Estimates, from a fitted model

ML-estimated volume modulus [gigapascals]:
Sc2SiP2Rh5 = 201
CsNd5S8 = 63
Rb5NbSb6H10O25 = 38.7
Re0.49Mo0.51 = 303
Rb2Ce(PO4)2 = 47.3
CaHF = 62
Al12WC10 = 181
Zr2InSn = 98